crystal, symmetry, theory, effective mass of holes [mₑ]
RbNi(CN)3, "P21/c, no. 14", ML-r2SCAN, 5.1